Output of a DFT surrogate

- monolayer PbI2 on Ti(0001): ML-r²SCAN+rVV10 work of adhesion W_adh for rigid separation 3.1 J/m^2
- ZnSe₁₋ₓTeₓ (x = 0.25)/InₓGa₁₋ₓP (x = 0.125) heterojunction, pseudomorphic on Si(001): ML-HSE06 with spin–orbit coupling (remark: this method failed a lab check) valence band discontinuity ΔEv (positive if higher in ZnSe₀.₇₅Te₀.₂₅) 0.2 eV
- β-Al₀.₂₅In₀.₅Ga₁.₂₅O₃/β-AlInₓGa₁₋ₓO₃ (x = 0.25) heterojunction, pseudomorphic on β-Al₀.₅Ga₁.₅O₃(001): an ML model of a dielectric-dependent hybrid with spin–orbit coupling (remark: this method failed a lab check) conduction band discontinuity ΔEc (positive if higher in β-AlIn₀.₂₅Ga₀.₇₅O₃) 0.8 eV
- half-Heusler DyPtSb, substitutional niobium impurity at the antimony site: ML-r²SCAN with HSE06 band edges (remark: further charges may be stable; 4f levels left out) (0/−) charge transition level above the VBM 0.3 eV
- AlAs₁₋ₓSbₓ (x = 0.25)/InₓGa₁₋ₓSb (x = 0.0625) heterojunction, pseudomorphic on ZnSe(001): ML-HSE06 with spin–orbit coupling (remark: this method failed a lab check) conduction band discontinuity ΔEc (positive if higher in In₀.₀₆₂₅Ga₀.₉₃₇₅Sb) 0.1 eV
- K₂MgBeSb₂ (P-4m2): ML-r²SCAN+rVV10 hole effective mass 0.6 m_e
- a-SiO₂/(Ba,Te)Ox/a-HfO₂ (Ba:Te = 50:50 in the interlayer): ML-r²SCAN (remark: a learned potential made the glass; this method failed a lab check; the HfO2 is largely crystalline) gate threshold voltage shift -1.04 V
- Pb (111) bonded to BaO-terminated BaZrO₃ (001): ML-r²SCAN+rVV10 with HSE06 band edges n-type SBH 2.0 eV
- P42/mnm FeF2(110) on Fd-3m ZnAl2S4(100), fit 2: ML-r²SCAN+rVV10 with HSE06 band edges valence band discontinuity ΔEv (positive if higher in FeF₂) 0.6 eV
- La2Mg5Zn12 (R-3m): ML-r²SCAN+rVV10 shear modulus 47 GPa
- CaY₂Te₄(100) surface (Pnma): ML-r²SCAN VBM depth below vacuum 5.1 eV
- K(110) on Al-ended Nb2AlC(0001) (211 MAX structure): ML-r²SCAN+rVV10 (remark: this method failed a lab check) interfacial work of separation 0.9 J/m^2
- SnSbAs₂ (Cm): ML-r²SCAN+rVV10 formation energy from the elements 0.0 eV per atom
- 1L-phosphorene supported on Ru (11-20): ML-r²SCAN+rVV10 work of adhesion W_adh for rigid separation 6.1 J/m^2
- amorphous Ta19Sb26Ge55: ML-r²SCAN with HSE06's shift (remark: a learned potential made the glass; this method failed a lab check) predicted E_Tauc 1.0 eV
- TiCoN (P-62m): ML-r²SCAN predicted E_gap 0.0 eV